Surrogate-model predictions

At the surrogate r2SCAN level, Ti diffusing interstitially in zinc blende ZnS (4+ charge state) shows a migration barrier of 2 eV.